Machine-learning estimates, not calculations

{"compound": "CuAu-type In₀.₅Ga₀.₅As", "system": "complex of the As vacancy and interstitial vanadium, an ordered alloy", "method": "surrogate HSE06", "E_bind for V_As⁺ + vanadiumᵢ⁺ + 2 e⁻ -> (V_As-vanadiumᵢ)⁰ (isolated defects minus complex) [eV]": 0.8}